Estimates, from a fitted model

For each compound: ML-estimated forbidden gap [eV]; ML-estimated bulk modulus [gigapascals]; ML-estimated Debye temperature [kelvins]; ML-estimated formation enthalpy [eV/atom]
Sc2Tl2CdSiS7 | 2.32 44.5 230 -1.25
Ba1.724H2.447Cl0.7Br0.3 | 3.22 30.1 240 -1.29
Pb<sub>2</sub>Sm<sub>0.3</sub>Nb<sub>1.7</sub>O<sub>6</sub> | 3.37 91 300 -2.32
NaBaPSe4 | 2.73 22.8 170 -1.16
Si<sub>2</sub>TeS<sub>3</sub> (Cm, No. 8) | 2.71 14.2 180 -0.67
Ho0.4Ce1.6O3 | 2.66 122 360 -3.83
EuAgPSe<sub>4</sub> (Ama2, No. 40) | 2.02 33.3 170 -0.83
NaCe2DyRh2S8 | 0.93 83 280 -1.60
BaIn2P3.9Mo0.1O14 | 3.29 60 420 -2.55
YbKO<sub>2</sub> | 4.47 90 370 -3.01
Ta<sub>0.04</sub>P<sub>0.96</sub> | 0.77 27.9 330 -0.10
Na<sub>4</sub>Ca<sub>0.15</sub>Sn<sub>0.85</sub>Te<sub>4</sub> | 1.45 17.3 150 -0.84
K<sub>2</sub>AgBiCl<sub>1.36</sub>I<sub>4.64</sub> | 2.04 19.4 130 -1.01
NaSmP<sub>2</sub>Te<sub>4.2</sub>S<sub>1.8</sub> | 1.47 26.3 170 -0.75
Rb<sub>2</sub>Cu<sub>3</sub>O<sub>13</sub>Se<sub>3</sub> | 2.57 33.3 270 -1.09
MgCu2SnSe4 (I-42m) | 1.17 57 240 -0.62
AlGaK<sub>2</sub>Te<sub>4</sub> | 1.88 19.6 170 -0.88
Zn<sub>0.45</sub>Sr<sub>0.55</sub>GeN<sub>2</sub> | 3.12 136 490 -0.60
CsLaZn3CdSe6 | 2.34 34.9 200 -1.20
Na<sub>2</sub>Pd<sub>2.7</sub>Zn<sub>0.3</sub>O<sub>4</sub> | 1.17 91 320 -1.09
BeCaTi<sub>2</sub>KO<sub>6</sub>F | 3.67 95 500 -3.23
Al<sub>4.96</sub>In<sub>0.04</sub>C<sub>3</sub>N | 2.19 178 780 -0.53
AlKSe<sub>2</sub> | 3.54 21.9 190 -1.35
GaAs<sub>0.99</sub>Bi<sub>0.01</sub> | 1.29 74 340 -0.40
In<sub>0.97</sub>Al<sub>0.03</sub>Ga<sub>2</sub>Se<sub>4</sub> | 2.26 34.2 210 -0.74
HfClO<sub>2</sub> | 4.30 71 280 -3.01
Mn<sub>0.82</sub>Zn<sub>0.18</sub>SiN<sub>2</sub> | 3.74 188 680 -1.02
LiCdPS4 | 3.31 32.8 260 -0.78
SnIn<sub>2</sub>Zn<sub>6</sub>Se<sub>11</sub> | 1.91 41.5 220 -0.72
Al<sub>0.68</sub>In<sub>0.32</sub>P | 2.37 81 420 -0.61
Lu<sub>0.72</sub>Yb<sub>0.28</sub>PO<sub>4</sub> | 4.77 151 490 -3.33
ScTe<sub>3</sub>Se | 0.43 37.7 190 -0.84